Machine-learning estimates, not calculations

Formula & Symmetry & Case & Method & Remark & Result \\
\hline
cubic Y$_2$O$_3$ & Ia-3, No. 206 & Ge replacing Y next to Ga replacing O & estimated DFT-HSE06 & shallow levels aren't counted & transition level above valence band (+2/+1) 3 eV \\
GaN & - & interstitial O atom next to Ta replacing Ga & surrogate DFT-HSE06 & shallow levels aren't counted & transition level above valence band (+2/0) 1.63 eV \\
4H-SiC & - & Sc replacing Si next to Ga replacing C & ML-estimated DFT-HSE06 & shallow levels aren't counted & transition level above valence band (-1/-2) 2.27 eV \\
cubic diamond (C) & - & interstitial K atom next to substitutional S & estimated DFT-HSE06 & shallow levels aren't counted & transition level above valence band (+3/+2) 1 eV \\
α-quartz GeO$_2$ & P3$_1$21, No. 152 & Ta replacing Ge next to Cd replacing Ge & ML-estimated DFT-HSE06 & shallow levels aren't counted & transition level above valence band (0/-1) 1.99 eV \\
HfSiO$_4$ & I4$_1$/amd, No. 141 & interstitial N atom next to an interstitial Be atom & surrogate DFT-HSE06 & shallow levels aren't counted & transition level above valence band (+4/+3) 1.02 eV \\
HfZrO4 & Pc & Ga on Zr's site next to interstitial Be, an ordered alloy & estimated DFT-HSE06 & shallow levels aren't counted & transition level above valence band (+1/-1) 4.55 eV \\
monoclinic HfO$_2$ & - & La replacing Hf next to In replacing Hf & estimated DFT-HSE06 & shallow levels aren't counted & transition level above valence band (0/-2) 1.31 eV \\
wurtzite AlN & P63mc & vacancy of Al next to interstitial Fe & ML-DFT-HSE06 & shallow levels aren't counted & transition level above valence band (-1/-2) 3.19 eV \\
GaAs & - & Si replacing Ga next to Se replacing As & estimated DFT-HSE06 & shallow levels aren't counted & transition level above valence band (+2/0) 1.11 eV \\
2H-WSe$_2$ & - & interstitial Cu atom next to an interstitial Cr atom & estimated DFT-HSE06 & shallow levels aren't counted & transition level above valence band (+3/+2) 0.37 eV \\
monoclinic ZrO$_2$ & - & interstitial F atom next to Te replacing O & ML-estimated DFT-HSE06 & shallow levels aren't counted & transition level above valence band (+5/+3) 0.9 eV \\
Si & - & interstitial Mn atom next to an interstitial H atom & ML-predicted DFT-HSE06 & shallow levels aren't counted & transition level above valence band (+1/0) 0.67 eV \\
β-Si3N4 & P63/m & Ca on Si's site next to interstitial O & estimated DFT-HSE06 & shallow levels aren't counted & transition level above valence band (-1/-2) 2 eV \\
quartz (SiO$_2$) & P3$_2$21, No. 154 & interstitial F atom next to Sr replacing Si & estimated DFT-HSE06 & shallow levels aren't counted & transition level above valence band (0/-1) 2.34 eV \\
rhombohedral LaAlO3 & R-3c & As on O's site next to Cu on La's site & surrogate DFT-HSE06 & shallow levels aren't counted & transition level above valence band (+1/-1) 2.25 eV \\